Cd3HgTe4 [#121], H interstitial defect, under the most favorable growth conditions for the defect
functional: ML-r²SCAN+rVV10 with HSE06 band edges
remark: further charges may be stable
defect formation energy at mid-gap: 1.64 eV